Formula & Symmetry & Theory & Remark & Result \\
\hline
orthorhombic NdBO$_3$(011)/monoclinic YTaO$_4$(001) heterojunction & - & ML-r²SCAN+rVV10 with HSE06 band edges & 4f levels left out & E$_v$(NdBO$_3$) - E$_v$(YTaO$_4$) 1.01 eV \\
Zr5Ga4 & R-3m & ML-r2SCAN & - & predicted bandgap 0.00 eV \\
C15H16F3NO4 & P-1 & ML-HSE06 & - & high-frequency relative permittivity 2.58 \\
MnC4Cs2H14Br4 & P21/c & ML-HSE06 & - & predicted bandgap 5.30 eV \\
Ho$_2$Mo$_2$Rh$_3$ & C2/m, monoclinic & ML-r2SCAN & - & bulk resistivity at room temperature 54 micro-ohm cm \\
single-layer WSe$_2$ with an amorphous Lu$_{0.6}$Ta$_{0.4}$O$_{1.9}$ overlayer & - & ML-r²SCAN with hybrid band edges & a learned potential made the glass; this method failed a lab check & conduction band discontinuity (Lu$_{0.6}$Ta$_{0.4}$O$_{1.9}$ relative to WSe$_2$) 1.58 eV \\
Pm-3m Ni3Si(110) on P-3m1 HfS2(0001) & - & ML-r²SCAN+rVV10 with HSE06 band edges & this method failed a lab check & n-SBH 0.27 eV \\
NaCa$_2$Mn$_2$V$_3$O$_{12}$ & I4$_1$/acd, tetragonal & ML-r²SCAN+U and HSE06 & - & high-frequency relative permittivity 4.02 \\